Estimates from a network trained on simulations (not simulated directly).

| Compound | Space group | Method | Smallest eigenvalue of the unscreened plasma frequency tensor [eV] |
|---|---|---|---|
| Au2NdTe2 | P4/nmm, No. 129 | ML-DFT (r2SCAN) | 1.43 |
| Al5Ir6Sr | Cmmm, No. 65 | ML-DFT (r2SCAN) | 4.07 |
| ordered Sr0.5Ca2.5Zn2 | P4/mmm, No. 123 | ML-DFT (r2SCAN) | 3.81 |
| Hg3Nb2Sn11Ti2Yb3 | R3m, No. 160 | ML-DFT (r2SCAN) | 1.44 |
| PtRu2Ti | P4_2/mmc, No. 131 | ML-DFT (r2SCAN) | 5.17 |
| Fe3ScSi8 | P4/mmm, No. 123 | ML-DFT (r2SCAN) | 1.86 |
| InMg4SrY2 | R-3m, No. 166 | ML-DFT (r2SCAN) | 3.05 |
| BiN4Si3 | Cmmm, No. 65 | ML-r2SCAN+rVV10 | 1.15 |